Machine-learning estimates, not calculations

[ML-predicted HSE06 hybrid DFT] beta-Si3N4 [P63/m], Re on Si's site next to Ta on Si's site (remark: shallow levels aren't counted): (+1/0) thermodynamic transition level above the valence band edge = 3.17 eV
[surrogate HSE06 hybrid DFT] wurtzite AlN [P63mc], Fe on Al's site next to Li on Al's site (remark: shallow levels aren't counted): (0/−1) thermodynamic transition level above the valence band edge = 1.14 eV
[estimated HSE06 hybrid DFT] zincblende SiGe, Fe_i-Cu_i pair, ordered mixed crystal (remark: shallow levels aren't counted): (+2/+1) thermodynamic transition level above the valence band edge = 0.17 eV
[ML-predicted HSE06 hybrid DFT] diamond cubic Si [Fd-3m], Au on Si's site next to F on Si's site: pairing energy (positive means attraction) for Au_Si′ + F_Si^{×} → (Au_Si-F_Si)′ = 2.17 eV